Estimates for ideal, clean interfaces

* CoSn2 (110) [I4/mcm]/TlInTe2 (110) [I4/mcm] junction: estimated r²SCAN+rVV10 (remark: this method failed a lab check: work of separation) work of separation 0.8 J/m²
* Im-3m W(111) on Im-3m Nb(100): estimated r²SCAN+rVV10 work of separation 5.25 J/m²
* Fd-3m TiW(111) [bcc (111)] on Fm-3m TiC(100): estimated r²SCAN+rVV10 work of separation 3.28 J/m²
* P63/mmc Ru(10-10) on R-3 ScCl3(0001): estimated r²SCAN+rVV10 (remark: this method failed a lab check: work of separation) work of separation 0.47 J/m²